Learned estimates of DFT results for real and hypothetical materials (not simulated directly):

| Formula | Functional | Remark | Schottky barrier Φn [eV] |
|---|---|---|---|
| film of cubic Ir(100) on tetragonal CdAs2(100) | ML-r²SCAN+rVV10 with HSE06 band edges | this method failed a lab check | 0.07 |